Values estimated by a neural network for possibly hypothetical materials:

Cu3Pd3Se8 (space group R-3m), (0001) surface
functional: ML-r²SCAN
specific surface energy: 0.41 J m⁻²